Crystal	Functional	Dens. [g/cm^3]
melt-quenched amorphous Se-Te-As (25 at.% Te and 19 at.% As, balance Se)	an ML model of a learned potential	4.67
melt-quenched amorphous Si29.8Sr2.8Al2.8O60N4.5	an ML model of a learned potential	2.49